Surrogate-model predictions for real and hypothetical materials.

Task: estimate the ML-r²SCAN result for trigonal SnK2S6O21 (space group P-3).
Answer: average electron effective mass 3.1 m_e

Task: estimate the ML-r2SCAN+rVV10 result for monoclinic C17H20ClN (space group P2_1).
Answer: average electron effective mass 5.9 m_e

Task: estimate the ML-r²SCAN result for monoclinic RaBa3N2F2 (space group Cm).
Answer: average electron effective mass 0.65 m_e

Task: estimate the ML-r2SCAN+rVV10 result for C32H26N2 (space group P-1).
Answer: average electron effective mass 5.1 m_e

Q: What does ML-r2SCAN+rVV10 give for LiCdGaS3 (space group Cc)?
A: The average electron effective mass is 0.28 m_e.

Task: estimate the ML-r2SCAN+rVV10 result for monoclinic CaN2Br2 (space group C2/m).
Answer: average electron effective mass 1.36 m_e

Task: estimate the ML-r²SCAN result for monoclinic lanthanum beryllate (space group C2/c).
Answer: average electron effective mass 2.41 m_e

Task: estimate the ML-r²SCAN result for monoclinic KN3S2O4 (space group P2_1/c).
Answer: average electron effective mass 17.0 m_e

Task: estimate the ML-r²SCAN result for monoclinic barium dysprosium oxide (Ba2Dy2O5) (space group C2/m).
Answer: average electron effective mass 0.72 m_e

Task: estimate the ML-r2SCAN+rVV10 result for monoclinic C13H21NO3 (space group P2_1).
Answer: average electron effective mass 7.7 m_e

Q: What does ML-r2SCAN+rVV10 give for tetragonal EuCa4Sr3H8I8 (space group P4mm)?
A: The average electron effective mass is 0.69 m_e.

Task: estimate the ML-r2SCAN+U result for monoclinic RbK2MnP2O8 (space group C2/m).
Answer: average electron effective mass 6.9 m_e

Q: What does ML-HSE06 with spin-orbit coupling where it matters, over all directions give for orthorhombic sodium ruthenium oxide (Na2RuO4) (space group Fddd)?
A: The average electron effective mass is 8.7 m_e.

Task: estimate the ML-r²SCAN result for tetragonal barium radium indium fluoride (Ba8Ra2InF23) (space group P4_2/m).
Answer: average electron effective mass 0.83 m_e

Q: What does ML-r2SCAN+rVV10 give for monoclinic H3B3O6 (space group C2/m)?
A: The average electron effective mass is 0.60 m_e.

Q: What does ML-r2SCAN+rVV10 give for orthorhombic bismuth aluminum tin telluride (BiAlSn2Te5) (space group Cmc2_1)?
A: The average electron effective mass is 0.36 m_e.

Q: What does ML-r2SCAN+rVV10 give for Na2MgSnSe4 (space group P4/nbm)?
A: The average electron effective mass is 0.38 m_e.

Task: estimate the ML-r2SCAN+rVV10 result for orthorhombic C10H8O4N6 (space group Pbca).
Answer: average electron effective mass 5.0 m_e

Task: estimate the ML-r²SCAN result for monoclinic ZrAg40Si7O32 (space group Cm).
Answer: average electron effective mass 0.92 m_e

Task: estimate the ML-r²SCAN result for cubic Ga6Ba4O12S (space group I-43m).
Answer: average electron effective mass 0.38 m_e

Q: What does ML-r²SCAN give for K35Na7Hf3Se7O21 (space group Pm)?
A: The average electron effective mass is 0.55 m_e.

Task: estimate the ML-r2SCAN+rVV10 result for triclinic C16H20Cl2NiO10 (space group P-1).
Answer: average electron effective mass 10.3 m_e

Task: estimate the ML-r²SCAN result for monoclinic calcium actinium aluminum oxide (CaAcAl5O10) (space group C2/c).
Answer: average electron effective mass 0.44 m_e

Task: estimate the ML-r²SCAN result for orthorhombic calcium tin oxide (CaSn2O5) (space group Cmcm).
Answer: average electron effective mass 0.32 m_e

Task: estimate the ML-r2SCAN+rVV10 result for monoclinic barium thiocyanate (space group C2/c).
Answer: average electron effective mass 1.93 m_e

Q: What does ML-r²SCAN give for monoclinic WMgLaNaO6 (space group C2/m)?
A: The average electron effective mass is 2.19 m_e.

Q: What does ML-r2SCAN+rVV10 give for Si2C3H6Cl4 (space group P-1)?
A: The average electron effective mass is 1.14 m_e.

Q: What does ML-r²SCAN give for monoclinic Zn6V3Be2Rb9S20 (space group Cc)?
A: The average electron effective mass is 11.3 m_e.

Q: What does ML-r²SCAN give for tetragonal lithium lanthanum sulfide (LiLa5S8) (space group I-4)?
A: The average electron effective mass is 0.82 m_e.

Q: What does ML-r2SCAN+rVV10 give for C24H12Al2N4Se4 (space group P-1)?
A: The average electron effective mass is 3.4 m_e.

Q: What does ML-r2SCAN+rVV10 give for tetragonal Sr2GeSb4S10 (space group P4_2/mbc)?
A: The average electron effective mass is 0.46 m_e.

Task: estimate the ML-r²SCAN result for cubic SnCsBO3 (space group P2_13).
Answer: average electron effective mass 1.66 m_e